Estimated by a model fitted to DFT

Formula, Space group, Case, Functional, Result
4H-SiC, P63mc, one H atom in an interstitial position and substitutional Be on the C site side by side, ML-HSE06, binding energy for all-neutral constituents 3.62 eV
monoclinic HfO2, P21/c, first-neighbour pair formed by interstitial Na and an extra H atom between lattice sites, ML-HSE06, pair binding energy at total charge +2 -0.09 eV
monoclinic Ga2O3, -, S on O's site next to Sc on Ga's site, ML-predicted HSE06, binding energy when E_F lies at the host's own trapped hole's level 0.24 eV
hexagonal La2O3, P-3m1, substitutional Li on the La site in the first coordination shell of one Y atom in place of a host La atom, surrogate HSE06, neutral-state association energy 0.36 eV
alpha-GaN, -, 1NN complex of a single Lu atom replacing Ga with the H_i defect, surrogate HSE06, "complex binding energy, Lu_Ga(0) + H_i(-1) → Lu_Ga–H_i(-1) 0.58 eV"
monoclinic ZrO2, P21/c, interstitial Cu next to interstitial O, estimated HSE06, binding energy (positive if they attract) (Fermi level at mid-gap) 1.05 eV
θ-Al2O3, -, substitutional Cd on the Al sublattice paired with a Cr atom at an interstitial site, surrogate HSE06, binding energy (positive if they attract) (Cd_Al(-1) + Cr_i(+2) → Cd_Al–Cr_i(+1)) 1.5 eV
rutile TiO2, P42/mnm, Cl on O's site next to Ga on Ti's site, surrogate HSE06, association energy for Cl_O(+1) + Ga_Ti(-1) → Cl_O–Ga_Ti(0) 0.39 eV
sinoite (Si2N2O), -, Ti_Si-Na_i complex, surrogate HSE06, "binding energy, neutral complex from neutral partners 2.64 eV"
2H-MoS2, P63/mmc, Si occupying one Mo site as a nearest neighbour of the Li-on-Mo substitution, ML-HSE06, energy gain upon Li_Mo(-1) + Si_Mo(0) → Li_Mo–Si_Mo(-1) 1.07 eV
c-BN, -, F on N's site next to Mg on B's site, ML-estimated HSE06, binding energy for all-neutral constituents 5.91 eV
bixbyite In2O3, -, K on In's site next to Re on In's site, ML-estimated HSE06, "complex binding energy, K_In(-2) + Re_In(+2) → K_In–Re_In(0) 1.78 eV"